A fitted model's guesses for materials that may not exist (not simulated directly)

Calculations on Fe4Pt5As in P4/mmm with ML-r2SCAN meta-GGA yield a formation energy with spin-orbit coupling of -0.2 eV/atom. Calculations on Ba4CaGe8N14 in R3 with ML-r2SCAN, of the electrons alone, at long wavelengths yield a refractive index of 2.2.